# Learned estimates of DFT results for known or invented materials (not simulated directly)

## Rb2DyTcO6(011) surface in P21/c
ML-r2SCAN meta-GGA results
remark: 4f levels left out
ionization energy: 4.28 eV

## Sc3Ge6SbTe12(101) surface in P-1
ML-r2SCAN+rVV10 results
ionization energy: 4.90 eV

## BeAl2O4(311) surface in Fd-3m
ML-r2SCAN meta-GGA results
ionization energy: 6.46 eV

## SrMnS2 in Pnma, (101) surface
ML-r2SCAN+rVV10 results
ionization energy: 4.61 eV

## GeSi2O6 in P21, (001) surface
ML-r2SCAN+U results
ionization energy: 8.45 eV

## Mg3In2S6(0001) surface in R-3m
ML-r2SCAN+rVV10 results
ionization energy: 5.82 eV

## beta-Ca3Al2N4(10-1) surface
ML-r2SCAN+rVV10 results
ionization energy: 3.20 eV

## Cu(OH)Br(100) surface in P-1
ML-GGA-PBEsol results
ionization energy: 6.11 eV

## Sc3SnO6(11-20) surface in R-3
ML-r2SCAN+rVV10 results
ionization energy: 4.75 eV

## NiTaO4 in I41md, (100) surface
ML-r2SCAN meta-GGA results
ionization energy: 7.31 eV

## BaMnGeO5(100) surface in C2/c
ML-r2SCAN+U results
ionization energy: 5.87 eV

## Ni3Ag2Sn2B3P13 in P1, (010) surface
ML-r2SCAN meta-GGA results
ionization energy: 4.94 eV

## KCuSe4(001) surface in P212121
ML-r2SCAN+rVV10 results
ionization energy: 4.23 eV

## Ba6Te5O(10-10) surface in P31m
ML-r2SCAN meta-GGA results
ionization energy: 4.41 eV

## SrVO4(111) surface in P21/c
ML-r2SCAN meta-GGA results
ionization energy: 6.66 eV

## Bi2VO5(30-1) surface in C2/c
ML-r2SCAN+U results
ionization energy: 4.35 eV

## Mn3WN4(120) surface in Pmn21
ML-r2SCAN meta-GGA results
ionization energy: 4.02 eV

## C5H5Cs(001) surface in Pnma
ML-r2SCAN+rVV10 results
ionization energy: 4.63 eV

## RaSrZr2O6 in P4/mmm, (102) surface
ML-r2SCAN+U results
ionization energy: 5.42 eV

## Ga3N2O2F11(100) surface in C2/m
ML-r2SCAN+rVV10 results
ionization energy: 8.07 eV

## Ca4LaAsS3O in P-1, (100) surface
ML-r2SCAN+rVV10 results
ionization energy: 3.86 eV

## TiS(AsS3)2(110) surface in Cmc21
ML-r2SCAN+U+rVV10 results
ionization energy: 5.96 eV

## Zn2Sn3Sb2O13(001) surface in P-1
ML-r2SCAN meta-GGA results
ionization energy: 7.21 eV

## Sr3MnO4(201) surface in Cmmm
ML-r2SCAN meta-GGA results
ionization energy: 2.72 eV